Machine-learning estimates, not calculations

estimated r2SCAN+rVV10 run on CaSc2O4(001)/NaScO2(10-14) stack finished: ideal work of separation (W_sep) = 1.3 J/m²
estimated r2SCAN+rVV10 run on Zr5Al3C(10-10)/Fe3O4(110) stack finished: ideal work of separation (W_sep) = 2.83 J/m²
estimated r2SCAN+rVV10 run on Nb3B2(110)/NaCl(110) stack (remark: this method failed a lab check: work of separation) finished: ideal work of separation (W_sep) = 0.79 J/m²
estimated r2SCAN+rVV10 run on TiAl(101) in contact with VN(001) (rock salt type) (remark: this method has passed no lab check, and failed one on pairs that react) finished: separation work = 2.48 J/m²
estimated r2SCAN+rVV10 run on FeSe2(010)/hexagonal BN(0001) stack finished: ideal work of separation (W_sep) = 0.29 J/m²
estimated r2SCAN+rVV10 run on VB(010)/LaMg(100) stack finished: ideal work of separation (W_sep) = 2.81 J/m²
estimated r2SCAN+rVV10 run on Im-3m Ta(110) on Cmcm TiSi2(021) finished: ideal work of separation (W_sep) = 4.04 J/m²
estimated r2SCAN+rVV10 run on PrCd(111)/NaTmS2(10-14) stack (remark: this method failed a lab check: work of separation) finished: ideal work of separation (W_sep) = 1.12 J/m²